This document contains no calculations or measurements, only machine-learned estimates of what each named method would give. Some random noise has been added.

Density functional theory with ML-predicted HSE06 puts the neutral binding energy (referenced to the two isolated neutral defects, positive if pairing is favoured) for the La_Al substitutional defect next to one Al atom in an interstitial position in α-Al2O3 at 0.6 eV.
The ML-predicted r2SCAN result for the best-site segregation energy of an interstitial Pt atom at the interface between Pt2Ge (Fe2P type) and Si(111) (remark: an idealized interface) is about -1.2 eV.
Turning to an interface holding 1.4e15 atoms/cm² of O between Nb(110) and BaO-ended BaTiO3(001) (cubic perovskite structure) (remark: not checked against measurements), the ML-predicted r2SCAN interfacial work of separation amounts to 0.9 J/m2.
ML-predicted r2SCAN predicts the segregation energy (final minus initial energy as the dopant leaves the semiconductor interior for the best interface site) for one As atom in place of a host Si atom in the interfacial region of CaGe (CrB type)/Si(110) (remark: an idealized interface) to be -1.72 eV.
The predicted pair binding energy for substitutional Fe immediately neighbouring substitutional Cu in silicon (remark: all defects neutral), using ML-predicted HSE06, is 1.02 eV.
What does ML-predicted HSE06 give for the pair binding strength (energy by which the neutral pair lies below its separate neutral constituents) of Se occupying one Ge site and the Ag_i defect in adjacent positions in the SiGe, ordered as zinc blende (the real alloy is random) lattice? about 0.78 eV.
As for Rh(001) on tetragonal zirconia-type HfO2(101) with 3.0 N atoms per square nanometre where the two meet (remark: this method failed a lab check: a work of adhesion's change between two substrates), the relaxed work of adhesion with ML-predicted r2SCAN+rVV10 comes out at 1.2 J/m².
ML-predicted r2SCAN predicts the relaxed work of separation (cost per unit area of detaching the film, with the impurity on the more favourable face) for Re(0001) on AlN(11-20) (wurtzite structure) with 0.38 ML of Cl trapped beneath the film (remark: not checked against measurements) to be 0.1 J/m².
[ML-predicted r2SCAN] The energy of segregation (dopant at the optimal interface site minus dopant in the semiconductor) for As occupying one Si site at the interface that Si(001) forms with ZrGe2 (C49) (remark: an idealized interface) is -0.4 eV.
The ML-predicted r2SCAN value of the relaxed work of separation for an interface holding a sheet density of 1.1e15 H atoms per cm² between W(110) and AlF3(01-12) (rhombohedral trifluoride structure) (remark: not checked against measurements) is 0.1 J/m².
Turning to an extra Ru atom between lattice sites at the boundary between Ge(110) and a film of TaSi2 (remark: an idealized interface), the ML-predicted r2SCAN best-site segregation energy (interface minus semiconductor interior) amounts to about -3.6 eV.
